Estimates, from a fitted model

For each compound: ML-estimated band-gap energy [eV]; ML-estimated average atomic volume [Å³ per atom]
Sc4InSbS9, 1.65 21
CuTiTe2, 0.37 23
Al4Ru5Cl4, 1.25 17.5
Ca0.85Cu0.15SeO4, 3.44 13.9
AlAs0.78P0.22, 2.13 22
GdS0.8Se0.2BO2, 3.45 16.2
RbTa3Ir2O12, 1.63 13.5
Rb2NaTaO4, 4.63 18.4
SmBiSb2O8, 3.21 13.2
Ag2MgGeS4, 2.73 22
Dy2HfS5, 1.46 19.9
Hg0.98Mg0.02S, 1.58 24
Bi2Te0.41Se2.59, 0.30 29
K5GaS4, 3.23 29
Rb2Zn3SiAs4, 1.26 24
Ag2Ga2SiO6, 3.29 13.2
RbSb3PbS6, 1.66 27
Ga0.4Al0.6BiO3, 3.18 13.3
La6Te2Se5O14, 3.31 17.4
KLaSiSe4 (P2_1), 2.92 29
K4PdAs2S8 (P-1), 1.69 27
Ba0.9Mn0.1Cu2O3, 1.08 14.6
Pb0.96Sr0.04TiO3, 3.63 12.9
GePbS2 (Pna21), 1.43 24